Estimated by a model fitted to DFT

Compound  Symmetry  System  Functional  Remark  Result
cubic scandium oxide  -  Fe_Sc–V_O center  ML-estimated HSE06  shallow levels aren't counted  transition level below conduction band (+2/+1) 3.35 eV
ferroelectric orthorhombic hafnium oxide  -  Al_Hf–Mn_i center  estimated HSE06  -  binding energy (positive if they attract) (Al_Hf(-1) + Mn_i(+3) → Al_Hf–Mn_i(+2)) 1.78 eV
4H-silicon carbide  -  K_i–Ni_i center  ML-HSE06  shallow levels aren't counted  transition level above valence band (+1/0) 2.44 eV
Cu2O  Pn-3m  Na on Cu's site next to Si on Cu's site  ML-estimated HSE06  shallow levels aren't counted  transition level below conduction band (+1/0) 0.49 eV
tetragonal tin monoxide  No. 129  diffusion of interstitial manganese, tetragonal, charge state 0  estimated r²SCAN  -  migration barrier 0.67 eV
wurtzite aluminum nitride  -  As_N–Si_N center  ML-predicted HSE06  -  binding energy (positive if they attract) (As_N(+2) + Si_N(+3) → As_N–Si_N(+5)) 0.07 eV
periclase (magnesium oxide)  -  C_Mg–Ga_Mg center  estimated HSE06  -  binding energy (positive if they attract) (between neutral defects) 1.69 eV
trigonal lanthanum oxide  No. 164  diffusion of interstitial palladium, hexagonal, charge state 0  estimated r²SCAN  -  migration barrier 0.7 eV
zinc-blende cadmium telluride  -  As_Te–I_Te center  estimated HSE06  shallow levels aren't counted  transition level above valence band (+2/0) 0 eV
zincite (zinc oxide)  -  Hf_Zn–Na_Zn center  estimated HSE06  -  binding energy (positive if they attract) (between neutral defects) 3.59 eV
hexagonal gallium nitride  -  Al_Ga–Cr_i center  ML-HSE06  -  binding energy (positive if they attract) (Fermi level at the conduction band's bottom) 0.07 eV
Si2N2O  Cmc21  B on Si's site next to interstitial F  ML-estimated HSE06  shallow levels aren't counted  transition level above valence band (+1/0) 0.16 eV